Learned estimates of DFT results for possibly hypothetical materials (not first-principles results)

We ran ML-r2SCAN with hybrid band edges on an amorphous ScN₀.₃₉O₀.₉₁/monolayer WSe₂ stack (remark: a learned potential made the glass; this method failed a lab check) and found that its ΔE_c (barrier for electrons) is 1.8 eV.